Machine-learning estimates, not calculations

When the SnSe2 (0001) (P-3m1)/Sr3GaN3 (0001) (P6_3/m) interface is calculated with ML-r2SCAN+rVV10, the interfacial work of separation is 0.6 J m⁻².
We ran ML-r2SCAN+rVV10 on the Pd3Sn (100) (Pm-3m)/Sr3SnO (110) (Pm-3m) interface and found that its interfacial work of separation is 1.93 J m⁻².
We ran ML-r2SCAN+rVV10 on Fddd TiSi2(001) on C2/m As2Te3(100) (remark: this method failed a lab check: work of separation) and found that its interfacial work of separation is 0.81 J m⁻².
We ran ML-r2SCAN+rVV10 on the Cu2WS4 (001) (I-42m)/Ag2BaS2 (0001) (P-3m1) interface and found that its interfacial work of separation is 0.48 J m⁻².
When the SrZrO3 (110) (Pm-3m)/HfSe3 (10-1) (P2_1/m) interface is calculated with ML-r2SCAN+rVV10, the interfacial work of separation is 0.86 J m⁻².
We ran ML-r2SCAN+rVV10 on the ZnTe (110) (F-43m)/CaCl2 (110) (Pnnm) interface and found that its interfacial work of separation is 0.27 J m⁻².
We ran ML-r2SCAN+rVV10 on the Ir2Si (010) (Pnma)/Na2S (110) (Fm-3m) interface (remark: this method failed a lab check: work of separation) and found that its interfacial work of separation is 1.04 J m⁻².
When the V3B2 (100) (P4/mbm)/TbNiSb (110) (F-43m) interface is calculated with ML-r2SCAN+rVV10 (remark: this method failed a lab check: work of separation), the interfacial work of separation is 3.16 J m⁻².